Rough figures, taken from calculations and perturbed at random.

With the approximate HSE06 + SOC functional, the segregation energy from the bulk for phosphorus replacing silicon at site 1 (surrounded by 3 Co and 2 Si) in atomic plane 1 of sample 1 of an amorphous Co0.50Si0.50 contact on silicon works out to about -0.93 eV.
Estimated segregation energy from the bulk for sample 1 of the Si/amorphous Ti0.33Si0.67 junction with Si replaced by C at site 12 of the film (neighbour shell of 4 Ti and 4 Si) (approximate HSE06 + SOC): -0.35 eV.
Using approximate r2SCAN (VASP, relaxed), we find that the segregation energy from the bulk for the selenium impurity in a cavity of the amorphous Ti0.62(Si,Ge)0.38 overlayer at its contact with the Si0.5Ge0.5 substrate (site 1, neighbouring 1 Ti, 4 Ge and 1 Si, sample 1) is -2.6 eV.
The approximate r2SCAN (VASP, relaxed) value of the segregation energy from the bulk for the carbon impurity in a cavity of the amorphous Ti0.50(Si,Ge)0.50 overlayer at its contact with the Si0.5Ge0.5 substrate (site 3, neighbouring 2 Ti, 1 Ge and 3 Si, sample 10) is about -0.78 eV.
Question: For a-Ni0.50Si0.50/Si (contact sample 1, dopant: B_Si, plane 2, site 1, NN: 4 Si), what is the segregation energy from the bulk in approximate HSE06 + SOC? Answer: about -0.80 eV.
Within the approximate r2SCAN (VASP, unrelaxed, k points: 4, spin orbit: False) approximation, the segregation energy from the bulk for Sb for Si in plane 1 (site 1, with 4 Si as neighbours) at a contact of amorphous Pt0.50Si0.50 on Si, sample 1 takes the value about -0.9 eV.
In this work, the segregation energy from the bulk for a-Ti0.50Si0.50/Si (contact sample 10, dopant: B_Si, plane 3, site 2, NN: 4 Si) at the approximate HSE06 + SOC level is about -0.37 eV.
What does approximate r2SCAN (VASP, unrelaxed, k points: 4) give for the segregation energy from the bulk of substitutional S at the Ge site with 7 Ti and 2 Si neighbours (site 6) in the amorphous layer of the a-Ti0.62(Si,Ge)0.38/Si0.5Ge0.5 contact (sample 4)? about -2.20 eV.
With the approximate HSE06 + SOC functional, the segregation energy from the bulk for sulfur replacing silicon at site 3 (surrounded by 3 Ti and 3 Si) in atomic plane 2 of sample 11 of an amorphous Ti0.50Si0.50 contact on silicon works out to -2.32 eV.
